Surrogate-model predictions for possibly hypothetical materials

When ordered GaSb0.5P0.5 [I-42d, #122] (at 300 K) is calculated with ML-r2SCAN+rVV10, the isotopically pure lattice thermal conductivity is 29.2 W m⁻¹ K⁻¹.

When BaZnAsF [P4/nmm, #129] is calculated with ML-DFT (r2SCAN), the isotropic average of the lattice thermal conductivity tensor at 300 K without isotopic disorder (phonon Boltzmann equation, r2SCAN meta-GGA) is 4.2 W m⁻¹ K⁻¹.

When Ti2Zn2Ge5O15 [P2_1/m, #11] (at 300 K) is calculated with ML-r2SCAN+U, the isotopically pure lattice thermal conductivity is 2.78 W m⁻¹ K⁻¹.

We ran ML-DFT (r2SCAN) on CuMg2GaS4 [I-42m] and found that its isotropic average of the lattice thermal conductivity tensor at 300 K without isotopic disorder (phonon Boltzmann equation, r2SCAN meta-GGA) is 7.2 W m⁻¹ K⁻¹.

We ran ML-DFT (r2SCAN) on NaCd4Ga2AgS8 [Pna2_1, #33] and found that its isotropic average of the lattice thermal conductivity tensor at 300 K without isotopic disorder (phonon Boltzmann equation, r2SCAN meta-GGA) is 1.49 W m⁻¹ K⁻¹.

When Ag2AsSe3 [P2_1/c, #14] is calculated with ML-DFT (r2SCAN), the isotropic average of the lattice thermal conductivity tensor at 300 K without isotopic disorder (phonon Boltzmann equation, r2SCAN meta-GGA) is 0.37 W m⁻¹ K⁻¹.

When Ca2CuZn2As3 [P6_3/mmc, #194] is calculated with ML-r2SCAN+rVV10, the isotropic average of the lattice thermal conductivity tensor at 300 K without isotopic disorder (phonon Boltzmann equation, r2SCAN meta-GGA) is 4.5 W m⁻¹ K⁻¹.

When AcAgO2 [R-3m, #166] (at 300 K) is calculated with ML-DFT (r2SCAN), the isotopically pure lattice thermal conductivity is 9.1 W m⁻¹ K⁻¹.